ML estimates for materials that may not exist (not first-principles results)

[ML-r²SCAN+rVV10 with HSE06 band edges] hexagonal SnSeS (P-6m2), missing tin atom, at the chemical potential limit most favorable to the defect (remark: further charges may be stable): defect formation energy E^f for a mid-gap Fermi level = 1.81 eV